ML-r2SCAN gives BaSrAg2S2F2 [P4mm] (absolute temperature 300 K) an isotopically pure lattice thermal conductivity of 1.11 W/(m K).

ML-r2SCAN predicts that the interface between Y2In and silicon(110), with Sc segregated at the interface has an interface energy of -0.55 J/m².

an ML model of the study of a defect (r²SCAN, against HSE06's band edges, with one trapped carrier's self-interaction removed) predicts that the Mg_{Al} defect in aluminium phosphide [F-43m] (remark: further charges may be stable) has a defect's formation energy in mid-gap, under the growth that favours it of 0.83 eV.

ML-r²SCAN+rVV10 with HSE06 band edges predicts that the ruthenium(0001)–ML MoSSe (S side down) interface (remark: this method failed a lab check) has an electron barrier of 0.64 eV.

ML-r2SCAN predicts that a neutral Tl vacancy in Ag2GaTlO4 [P-3m1] (Tl-rich) has a defect formation energy of 4.65 eV.

ML-r²SCAN with HSE06 band edges predicts that the interface between YIn3 and 3C-SiC(001) (remark: this method failed a lab check) has an electron barrier of 0.39 eV.

ML-r²SCAN+rVV10 gives a film of rutile iridium oxide (110) on monoclinic tantalum oxynitride (100) (remark: this method failed a lab check) a work of separation of 2.05 J/m².

ML-r²SCAN+U gives CoIn3O6 [R3] an energy of formation of -1.68 eV/atom.